# Learned estimates of DFT results for possibly hypothetical materials (not simulated directly)

We ran ML-DFT-r2SCAN on KVO3 (potassium metavanadate) (Pbcm) (300 K) and found that its isochoric heat capacity per unit volume is 1.97 MJ/(m³ K).
We ran ML-DFT-r2SCAN on KNaSiO3 (Pna21) (at 300 K) and found that its isochoric heat capacity per unit volume is 2.18 MJ/(m³ K).
We ran ML-r²SCAN+U on CdSeO4 (Pmn21) (at 300 K) and found that its isochoric heat capacity per unit volume is 2.22 MJ/(m³ K).
We ran ML-DFT-r2SCAN on La3P14 (P21/c) (300 K) and found that its isochoric heat capacity per unit volume is 1.58 MJ/(m³ K).
When Fe2O2(PtO3) (P21/c) (at 300 K) is calculated with ML-r²SCAN+U, the isochoric heat capacity per unit volume is 2.92 MJ/(m³ K).
When TlIn3S5 (P21/m) (300 K) is calculated with ML-DFT-r2SCAN, the isochoric heat capacity per unit volume is 1.61 MJ/(m³ K).
When Y11GaW12O48 (P1) (300 K) is calculated with ML-r²SCAN+U+rVV10, the isochoric heat capacity per unit volume is 2.51 MJ/(m³ K).
When Cs4CdGe2O7 (P-1) (300 K) is calculated with ML-DFT-r2SCAN, the isochoric heat capacity per unit volume is 1.61 MJ/(m³ K).
We ran ML-DFT-r2SCAN on CaGa2Te4 (Fddd) (300 K) and found that its isochoric heat capacity per unit volume is 1.26 MJ/(m³ K).
When Gd2SiO5 (gadolinium oxyorthosilicate) (C2/c) (300 K) is calculated with ML-DFT-r2SCAN, the isochoric heat capacity per unit volume is 2.20 MJ/(m³ K).
We ran ML-r²SCAN+U on Cd2FeNbO6 (P21/c) (300 K) and found that its isochoric heat capacity per unit volume is 2.87 MJ/(m³ K).
We ran ML-r²SCAN+rVV10 on TlErO2 (R-3m) (300 K) and found that its isochoric heat capacity per unit volume is 2.20 MJ/(m³ K).
We ran ML-DFT-r2SCAN on Mg2SnO4 (magnesium orthostannate) (Imma) (300 K) and found that its isochoric heat capacity per unit volume is 2.63 MJ/(m³ K).
When Ca2InSnP (P21/m) (300 K) is calculated with ML-r²SCAN+rVV10, the isochoric heat capacity per unit volume is 1.37 MJ/(m³ K).
When LiCuFeSnS4 (Pc) (300 K) is calculated with ML-DFT-r2SCAN, the isochoric heat capacity per unit volume is 1.80 MJ/(m³ K).
We ran ML-DFT-r2SCAN on Y2GeMoO8 (I-4) (at 300 K) and found that its isochoric heat capacity per unit volume is 2.58 MJ/(m³ K).
When Ba3CoCuTe3O14 (R3) (300 K) is calculated with ML-r²SCAN+U, the isochoric heat capacity per unit volume is 2.38 MJ/(m³ K).
We ran ML-r²SCAN+rVV10 on Rb2CdTeS (P3m1) (300 K) and found that its isochoric heat capacity per unit volume is 1.14 MJ/(m³ K).
When RaSc2S4 (Pnma) (300 K) is calculated with ML-DFT-r2SCAN, the isochoric heat capacity per unit volume is 1.63 MJ/(m³ K).
When BiTa3O9 (Pnma) (at 300 K) is calculated with ML-DFT-r2SCAN, the isochoric heat capacity per unit volume is 2.56 MJ/(m³ K).
When MgZn3O4 (P-43m) (300 K) is calculated with ML-r²SCAN+U, the isochoric heat capacity per unit volume is 2.75 MJ/(m³ K).
We ran ML-DFT-r2SCAN on SrCaH4 (C2) (300 K) and found that its isochoric heat capacity per unit volume is 1.61 MJ/(m³ K).
When FrAuH3 (I4/mmm) (300 K) is calculated with ML-DFT-r2SCAN, the isochoric heat capacity per unit volume is 1.29 MJ/(m³ K).
When Li9NO3 (Pm-3m) (300 K) is calculated with ML-DFT-r2SCAN, the isochoric heat capacity per unit volume is 3.23 MJ/(m³ K).
When Cr2O2(TeO3) (P21/c) (300 K) is calculated with ML-r²SCAN+U, the isochoric heat capacity per unit volume is 2.50 MJ/(m³ K).
When CaCoAs4S12 (C2/c) (at 300 K) is calculated with ML-r²SCAN+U, the isochoric heat capacity per unit volume is 1.50 MJ/(m³ K).
We ran ML-DFT-r2SCAN on Sr2Zn(BO3)2 (C2/m) (300 K) and found that its isochoric heat capacity per unit volume is 2.53 MJ/(m³ K).
When Pr2Cd2TiO7 (P-421m) (300 K) is calculated with ML-DFT-r2SCAN, the isochoric heat capacity per unit volume is 2.24 MJ/(m³ K).
When BiSmO4 (Cmmm) (300 K) is calculated with ML-DFT-r2SCAN, the isochoric heat capacity per unit volume is 2.29 MJ/(m³ K).
When betaII-lithium zinc silicate (300 K) is calculated with ML-DFT-r2SCAN, the isochoric heat capacity per unit volume is 2.80 MJ/(m³ K).
When K2Al2Bi2O7 (P-3m1) (at 300 K) is calculated with ML-DFT-r2SCAN, the isochoric heat capacity per unit volume is 1.83 MJ/(m³ K).
We ran ML-DFT-r2SCAN on Ba3RuO6 (P21/c) (300 K) and found that its isochoric heat capacity per unit volume is 2.13 MJ/(m³ K).